# Machine-learning estimates for known or invented materials (not calculations)

Q: What does ML-r²SCAN+rVV10 give for Rb2KIrCl6 (space group Fm-3m)?
A: The estimated E_g^dir (with SOC) is 2.17 eV.

Q: What does ML-DFT (r2SCAN) give for MgRhSb3 (space group C2/m)?
A: The −ε_1/ε_2 at 633 nm is 0.03.

Task: estimate the ML-DFT (r2SCAN) result for La4NiAu (space group C2/c).
Answer: reflectance at 550 nm 61.9 %

Q: What does ML-DFT (r2SCAN) give for ScHfSi (space group P4/nmm)?
A: The absorptive part of the interband relative permittivity at 0.75 eV is 30.0.

Task: estimate the ML-r²SCAN shifted to the HSE06 gap result for LiBa2Fe3O6 (space group Fmmm).
Answer: ideal solar conversion efficiency of a 0.5 micron thick PV cell without phonon-assisted absorption 19.7 %

Q: What does ML-DFT (r2SCAN) give for MoCrCoIr (space group Pmmm)?
A: The Fermi-level density of states is 0.692 per eV per atom.

Q: What does ML-r²SCAN+rVV10 shifted to the HSE06 gap give for K3ScS3 (space group P21/m)?
A: The long-wavelength birefringence is 0.068.

Q: What does ML-DFT (r2SCAN) give for AcPd2 (space group Fd-3m)?
A: The lowest plasmon excitation energy is 9.6 eV.